ML estimates (not simulated directly)

Formula & Functional & Remark & φBn [eV] \\
\hline
Fm-3m Ag(111) on P21212 As2SO6(001) & ML-r²SCAN+rVV10 with HSE06 band edges & this method failed a lab check & 1.83 \\
orthorhombic NiSi(001) contact on rhombohedral LiTaO3(11-20) & ML-r²SCAN+rVV10 with HSE06 band edges & this method failed a lab check & 0.74 \\
tetragonal MoSi2(101) contact on monoclinic LaTaO4(100) & ML-r²SCAN+rVV10 with HSE06 band edges & this method failed a lab check & 0.72 \\
cubic ScAl3(100) contact on cubic RbGeI3(100) & ML-r²SCAN+rVV10 with HSE06 band edges & this method failed a lab check & 0.50 \\